Surrogate-model predictions

Formula, Theory, Remark, Result
ThN(100) with a SrAg5(11-21) overlayer, ML-predicted r²SCAN+rVV10, -, interface separation energy 1.7 J m-2
Si(110) with a cubic CdSe(110) overlayer, ML-predicted r²SCAN+rVV10, -, interface separation energy 1.3 J m-2
SmSF(001) with a PtGe(001) overlayer, ML-predicted r²SCAN+rVV10, this method failed a lab check: work of separation, interface separation energy 0.9 J m-2
I-4 ZnAl2Te4(100) on P63/mmc LaSeF(10-10), ML-predicted r²SCAN+rVV10, -, interface separation energy 0.3 J m-2
Pt(111)/IrO2(100) interface, ML-predicted r²SCAN+rVV10, "this method has passed no lab check, and failed one on pairs that react", work of interfacial separation per unit area 2.5 J m-2
SrTe(100) with a Pb3O4(100) overlayer, ML-predicted r²SCAN+rVV10, -, interface separation energy 0.7 J m-2
Li(110)/Si2N2O(110) interface, ML-predicted r²SCAN+rVV10, this method failed its lab check, work of interfacial separation per unit area 2.4 J m-2
CdTe(111)A with a ScPt(111) overlayer, ML-predicted r²SCAN+rVV10, this method failed a lab check: work of separation, interface separation energy 1.7 J m-2